According to ML-HSE06 with spin–orbit coupling, In0.0625Ga0.9375As0.375Sb0.625/ZnMgS (Zn content 6.25%), strained to Al0.9375Ga0.0625As (001) (remark: this method failed a lab check) has a conduction band offset ΔE_c (positive if lower in In0.0625Ga0.9375As0.375Sb0.625) of 0.4 eV.
At the ML-r²SCAN+rVV10 level, CuNa5As2 (P63/mmc, hexagonal) shows a m_h* of 1.3 m_e.
According to an ML model of a dielectric-dependent hybrid with spin–orbit coupling, β-(Al0.375Ga0.625)2O3/β-Al1.25In0.25Ga0.5O3, strained to β-Al0.75In0.5Ga0.75O3 (001) (remark: this method failed a lab check) has a valence band offset ΔE_v (positive if lower in β-Al1.25In0.25Ga0.5O3) of 0.2 eV.
According to ML-HSE06, the (010) face of YC6N9 (Cmcm, orthorhombic) (from the bulk band edges) has a VBM depth below vacuum of 7.8 eV.
At the ML-r²SCAN+rVV10 level, Fm-3m SrF2(110) on I-42d ZnGeP2(100) (remark: this method failed a lab check) shows an interfacial work of separation of 0.3 J m-2.
According to an ML model of a dielectric-dependent hybrid with spin–orbit coupling, LaLuO3/LaScO3, strained to CaZrO3 (001) (remark: this method failed a lab check) has a valence band offset ΔE_v (positive if lower in LaScO3) of 0.4 eV.
According to ML-r²SCAN+rVV10, without spin-orbit coupling, over all directions, MgK2GeS4 (Fddd, orthorhombic) has an electron effective mass of 0.8 m_e.
According to ML-r²SCAN, a crystalline CuRh gate electrode on HfO2 (remark: a learned potential made the glass; this method failed a lab check) has an eWF of 4.8 eV.
At the ML-r²SCAN level, an AuW gate electrode on HfO2 (remark: a learned potential made the glass) shows a work of separation W_sep without relaxation of 1.0 J m-2.
At the ML-r²SCAN level, GaN(10-10) with an ErAu overlayer shows a specific interface energy γ_i of -0.3 J m-2.
According to ML-r²SCAN, ordered Cd0.25Zn0.75Te (P-43m, cubic) has an ε_s of 11.
According to ML-r²SCAN+U, USr2Na3O6 (C2/m, monoclinic) has a modulus of rigidity of 41 GPa.
At the ML-r²SCAN+rVV10 level, C24H22N8O8Zn (P-1) (remark: without LO-TO splitting) shows a highest Γ-point phonon frequency of 3449 cm-1.
At the ML-HSE06 level, TaSn2Pb4AsO13 (P-3, trigonal) shows an estimated VBM–CBM gap of 2.9 eV.
According to ML-r²SCAN+rVV10, TaNa3Se4 (P-421c, tetragonal) has a modulus of rigidity of 8 GPa.
At the ML-r²SCAN+U level, PbMgSi2O6 (C2/c, monoclinic) shows a m_h* of 3.0 m_e.
According to ML-r²SCAN, the a-SiO2/a-HfO2 interface with P–In oxide interlayer (cation ratio 50:50, total cation dose 3.6×10¹⁴ cm⁻²) (remark: a learned potential made the glass; this method failed a lab check; the HfO2 is largely crystalline) has a V_th shift of -0.26 V.
According to ML-r²SCAN with HSE06 band edges, SiGe(110) with a Nb3Se4 overlayer (remark: this method failed a lab check) has a Schottky barrier Φ_n of 0.6 eV.
According to ML-r²SCAN, Al2MnLu6S13 (P3221, trigonal) has a m_h* of 7 m_e.
At the ML-r²SCAN level, a Zn3Ta gate electrode on HfO2 (remark: a learned potential made the glass; this method failed a lab check) shows an eWF of 3.8 eV.
At the ML-r²SCAN level, GaAu3Ca (C2/m, monoclinic) shows a plasma energy ħω_p of 4.7 eV.
According to ML-r²SCAN, SnGa8Be3Si2B2As16 (P1, triclinic) has a modulus of rigidity of 56 GPa.
According to ML-r²SCAN, Li4GeIrO6 (C2, monoclinic) has an electron effective mass of 8 m_e.
According to ML-r²SCAN+rVV10, glassy 50TiO2–28ZrO2–22SiO2 (mol%) (remark: a learned potential made the glass) has a formation energy per atom of -3.3 eV per atom.